Properties predicted by machine learning for real and hypothetical materials (not simulated directly):

Calculations on Ga₇₈Si₁₁Te₁₁ glass (at.%) with an ML model of a learned potential yield a density ρ of 4.77 g/cc.